Estimates, from a fitted model

# ML-estimated band gap [electron volts]; ML-estimated melting point [K]; ML-estimated ΔH_f [eV/atom]; ML-estimated polycrystalline shear modulus [GPa]; ML-estimated CTE [10⁻⁶/K]
K0.98Cs0.02Cu3S2 is 1.46, 1100, -0.60, 19.8, 29.8
Ga0.89Cu1.11Se2.1 is 1.54, 1300, -0.55, 28.2, 9.4
Rb2Sn2Br3Cl3 is 2.72, 560, -1.46, 7.9, 29.3
K2GeCl6 is 3.95, 710, -1.63, 7.3, 37.6
KBe4P3 is 1.75, 1700, -0.51, 40.9, 16.0
Cr2YO5 is 2.03, 2300, -2.85, 91, 8.2
Sn0.92Pt0.08O is 1.64, 1200, -1.46, 27.3, 13.0
EuB2ClO4 is 3.31, 1400, -2.88, 40.6, 8.9